Estimates from a network trained on simulations for possibly hypothetical materials (not simulated directly):

According to ML-r²SCAN, orthorhombic CuGaMoO₅ (100) (space group Pbcn, no. 60) has an ionization energy of 5.6 eV.
According to ML-r2SCAN+U+rVV10, monoclinic C₄H₁₂N₂O₆Ti₂ (space group P2₁/c, no. 14) has a hole mass of 7 m_e.
According to ML-r2SCAN+rVV10 with HSE06 band edges, P4/nmm PrSF(001) on C2/m Al2O3(100) (remark: 4f levels left out) has a valence offset (film less substrate) of 0.7 eV.
According to ML-r2SCAN+U, tetragonal CsCuSe (space group I4₁/acd, no. 142) has a formation energy of -0.8 eV/atom.
According to ML-r²SCAN, tetragonal LiNbAl₆ (113) (space group P4/mmm, no. 123) has a surface energy of 1.4 J/m2.
At the ML-r²SCAN level, orthorhombic Sr₂CeZnS₅ (space group Cmc2₁, no. 36) shows a mean electron effective mass of 36 m_e.
At the ML-r2SCAN+U and HSE06 level, SrCrSn(AsO4)3 (space group R-3) shows a static dielectric constant of 11.
According to ML-r2SCAN+rVV10, monoclinic Cs₆Cd₂Br₃Cl₇ (021) (space group Cm, no. 8) has a surface energy of 0.2 J/m2.
At the ML-r²SCAN level, tetragonal Tl₂CdSnTe₄ (space group I4̄2m, no. 121) shows an electronic permittivity of 11.
According to ML-r2SCAN+rVV10 with HSE06 band edges, Fm-3m LiF(100) on Pna21 MgGeN2(100) has a valence offset (film less substrate) of -4.5 eV.
At the ML-r²SCAN level, trigonal CsNbTeO₆ (0001) (space group P312, no. 149) shows an ionization energy of 5.4 eV.
According to ML-r2SCAN+rVV10 with HSE06 band edges, monoclinic PbTi₃O₇(100) on cubic CaSe(100) has a valence offset (film less substrate) of -1.5 eV.
According to ML-r2SCAN, quasi-harmonic to first order, CaSnO3 (space group R3c) has a mean linear thermal expansion at 300 K by r2SCAN of 7 10⁻⁶/K.
According to ML-r²SCAN, an isolated Si impurity in hexagonal germanium (space group P6₃/mmc, no. 194) has a heat of solution from its element of 0.3 eV.
According to ML-r2SCAN+rVV10, amorphous sodium oxynitride (N/(N+O) = 0.4) (remark: a learned potential made the glass) has a Young's modulus of 27 GPa.
At the ML-r2SCAN with HSE06 band edges level, Si-site Al in wadeite (K₂ZrSi₃O₉) (remark: further charges may be stable) shows a transition level above valence band (0/-1) of 1.8 eV.
According to ML-r2SCAN+rVV10, amorphous As69Mg19Bi7Hf5 oxide (remark: a learned potential made the glass) has a Young's modulus of 58 GPa.
At the ML-HSE level, rhombohedral PbSc₆PtI₁₂ (space group R3̄, no. 148) shows an estimated band gap of 1.1 eV.
According to ML-r²SCAN, PbAlF7 (space group P21) has an electronic permittivity by r2SCAN of 2.6.
According to ML-r²SCAN, hexagonal YCuSn (space group P6̄2m, no. 189) has an estimated band gap of 0.0 eV.
According to ML-r²SCAN, orthorhombic Na₂RuO₄ (space group Fddd, no. 70) has an electronic permittivity of 3.3.
At the ML-r2SCAN+rVV10 level, Cs3AsTe3 (space group R3m) shows a formation energy of -0.9 eV/atom.
According to ML-r2SCAN+U, monoclinic CuCaMg₂O₆ (space group C2/m, no. 12) has a bulk modulus of 106 GPa.
At the ML-r2SCAN+rVV10 level, monoclinic LiTlSnS₂ (001) (space group C2/m, no. 12) shows a surface energy of 0.2 J/m2.
According to ML-r2SCAN+rVV10, InGa4BSb2As4 (space group P21) has a mean lattice thermal conductivity with one isotope of each element at 300 K by the Boltzmann equation in r2SCAN of 14 W/(m K).
At the ML-r2SCAN with HSE06 band edges level, a ZrRu₂ contact to 4H-SiC(0001̄) (remark: this method failed a lab check) shows an electron barrier of 1.4 eV.
According to ML-r2SCAN+rVV10 with HSE06 band edges, perovskite KTaO₃(100) on cubic CdSe(110) has a valence offset (film less substrate) of -1.7 eV.
According to ML-r2SCAN+U, triclinic Sr₄Rh₂ZrO₉ (space group P1̄, no. 2) has a hole mass of 5 m_e.
At the ML-r2SCAN+rVV10 and HSE06 level, monoclinic V₂H₁₀F₁₀Sn₂Np₂ (space group C2/c, no. 15) shows an electronic permittivity of 3.3.
According to ML-r²SCAN, LaGa7FePd6 (space group P4/mmm) has a plasma frequency of 4.1 eV.
At the ML-r²SCAN level, amorphous Si50Ir41Fe9 (remark: a learned potential made the glass) shows a formation energy of -0.4 eV/atom.
At the ML-r²SCAN level, amorphous Hf51Ti49 oxide (remark: a learned potential made the glass) shows a static dielectric constant of 24.